Estimated by a model fitted to DFT

ML-predicted r2SCAN predicts that Mo migration by the interstitial mechanism in Al2O3 in C2/m (θ-phase, charge +1) has a migration barrier of 0.54 eV.